At the ML-DFT (r2SCAN) level, amorphous Si65Sr35 oxynitride with 18% N (remark: a learned potential made the glass) shows a formation energy of -2.72 eV/atom.

At the ML-r2SCAN+rVV10 with HSE06 band edges level, substitutional phosphorus on the oxygen site in zirconium molybdenum oxide ZrMo2O8 in C2/m, #12 (in the growth regime where the defect forms most readily) (remark: further charges may be stable) shows a formation energy with Fermi level in mid gap of 3.84 eV.

At the ML-r2SCAN on a learned potential's paths level, Cl migration by the vacancy mechanism in Hf6Ga3B2As3Cl6 in Cmm2 (path: the easiest) shows a migration barrier of 1.47 eV.

According to ML-DFT (r2SCAN), La4Mg2Si6RhW3 in Imm2, #44 has a bulk modulus of 105 GPa.

At the ML-hybrid DFT (HSE06) level, Ag2Cd3P4O14 in P-1, #2 shows a predicted band gap of 3.65 eV.

According to an ML model of a dielectric-dependent hybrid + SOC, the Ba0.5Pb0.5Hf0.5Ti0.5O3/NaSbO3 heterojunction, (001) orientation, at the in-plane lattice constant of PbSnO3 (remark: this method failed a lab check) has a hole barrier from the first layer into the second of 1.01 eV.

According to ML-DFT (r2SCAN), glassy Al2O3-TiO2 (43.8 mol% TiO2, balance Al2O3) (remark: a learned potential made the glass) has a static dielectric constant of 13.0.

At the ML-DFT (r2SCAN) level, Au18Zn3Al4Sc3Zr2 in P3m1, #156 shows a predicted band gap of 0.00 eV.

According to ML-DFT (r2SCAN), Pt3In deposited on Ge(001) has an interface energy of -0.21 J/m².

At the ML-r2SCAN with HSE06 band edges level, Zr2Si deposited on AlGaAs2(110) (remark: this method failed a lab check) shows an electron barrier of 0.72 eV.

According to ML-DFT (r2SCAN), the (31-2) surface of Ac5CS4 in C2/m, #12 has a work function of 1.93 eV.

According to ML-DFT (r2SCAN), Pd4TlRb7Cs4F20 in P-1, #2 (remark: without LO-TO splitting) has a highest zone-center phonon of 528 cm-1.

At the ML-DFT (r2SCAN) level, Zr3Si2 on 4H-SiC(000-1) shows an interface energy of 1.80 J/m².

According to ML-r2SCAN+D4, the (01-18) surface of BaBi2F11 in R3m has a work function of 6.92 eV.

According to ML-r2SCAN+rVV10 with HSE06 band edges, a TiSi(210) (Pnma) contact on Na2Se(111) (Fm-3m) (remark: this method failed a lab check) has an electron barrier of 0.97 eV.

At the ML-DFT (r2SCAN) level, CaLaGa2 in P4/mmm shows a plasma frequency of 4.63 eV.

According to ML-DFT (r2SCAN), ZnCa2B2H12 in Cmc2_1, #36 has an electron effective mass of 0.85 m_e.

At the ML-r2SCAN+rVV10 level, amorphous Si49W42La9 oxide (remark: a learned potential made the glass) shows a Young's modulus of 42.9 GPa.

At the ML-DFT (PBEsol) level, the (100) surface of SrMgCdSb2 in C2/m shows a surface energy of 0.47 J/m2.

According to ML-r2SCAN+rVV10, the calcium lanthanum telluride Ca2La2Te3 in P4/mmm, #123 has a formation energy of -1.58 eV/atom.

At the ML-DFT (r2SCAN) level, the (01-15) surface of Al2TiMgSiF8 in R-3m, #166 shows a surface energy of 0.35 J/m2.

At the ML-r2SCAN+rVV10 level, glassy Ge40Te23In22Se15 (remark: a learned potential made the glass) shows a density of 5.60 g/cm³.

According to ML-DFT (r2SCAN), the (0001) surface of niobium magnesium boride Nb2MgB3 in P6/mmm, #191 has a surface energy of 1.89 J/m2.

At the ML-DD-RSH-CAM with spin-orbit coupling level, Nb2TaGa2LiN6 in C222_1, #20 shows a predicted band gap of 0.89 eV.